formula	functional	electron Schottky barrier [eV]
W(110)/polar orthorhombic hafnia-type ZrO₂(110)	ML-r²SCAN+rVV10 with HSE06 band edges	1.7
Co(0001)/V₂O₅(001)	ML-r²SCAN+rVV10 with HSE06 band edges	0.5